# Output of a DFT surrogate for materials that may not exist (not simulated directly)

[an ML model of the study of adsorption in HSE06+D4 (starting from r²SCAN's structures)] Li₂La₃CuSe₃(111) in Cmcm: adsorption energy of S by HSE06+D4 = -2.83 eV
[ML-RPBE] LiCuBaO₄(110) in Imma: adsorption energy of H by RPBE = -1.80 eV
[an ML model of the study of adsorption in HSE06 (starting from r²SCAN's structures)] N₄HfNi₄(001) in I4/m: adsorption energy of N by HSE06 = 1.03 eV
[ML-RPBE] TiIr₃O₈(231) in Immm: adsorption energy of H by RPBE = -1.05 eV
[ML-RPBE] La₆Ir₃Te(011) in P2₁/m: adsorption energy of H by RPBE = -0.62 eV
[an ML model of the study of adsorption in HSE06+D4 (starting from r²SCAN's structures)] MoO(OH) in Pmn21, (010) surface: adsorption energy of CO by HSE06+D4 = -0.89 eV
[ML-RPBE] ordered Mg₀.₅Zn₀.₅O(001) in Cmmm: adsorption energy of H by RPBE = 0.83 eV
[ML-RPBE] BaSr₉Ca₂(111) in Pmma: adsorption energy of O by RPBE = -2.64 eV
[ML-DFT-r2SCAN] NaPt₂Al(001) in P4/mmm: adsorption energy of O by r2SCAN = 1.19 eV
[ML-DFT-r2SCAN] BaNiHfS3 in Cmcm, (100) surface: adsorption energy of CO by r2SCAN = -1.55 eV
[ML-RPBE] SrMgNi₄(110) in F4̄3m: adsorption energy of OH by RPBE = -1.31 eV
[an ML model of the study of adsorption in HSE06+D4 (starting from r²SCAN's structures)] La₁₂RuIr₆(0001) in R3̄: adsorption energy of CO by HSE06+D4 = -2.09 eV
[ML-RPBE] ScRhTc₂(110) in Fm3̄m: adsorption energy of CO by RPBE = -2.09 eV
[an ML model of the study of adsorption in HSE06 (starting from r²SCAN's structures)] Ti₅SiSb₂(101) in I4/mcm: adsorption energy of N by HSE06 = -2.98 eV
[an ML model of the study of adsorption in HSE06 (starting from r²SCAN's structures)] CoCr₄Te₈(101̄1) in P3̄m1: adsorption energy of F by HSE06 = -0.28 eV
[ML-RPBE] TiP in Fm-3m, (311) surface: adsorption energy of CO by RPBE = -0.89 eV